Mg3H4O (111) (Cmcm), from the bulk band edges | ML-HSE | valence band maximum below the vacuum level: 6.27 eV
Sc2Fe12P7 (P-6) | ML-r²SCAN | ω_p: 1.01 eV
melt-quenched amorphous Si-Ge-Se (33 at.% Ge and 27 at.% Se, balance Si) | ML-r²SCAN+rVV10 (remark: a learned potential made the glass) | density (d): 4.00 g cm⁻³
BaNiAsPO8 (C2/m) | ML-HSE06, on the structure from r²SCAN+U+rVV10 | ion-clamped dielectric constant: 3.16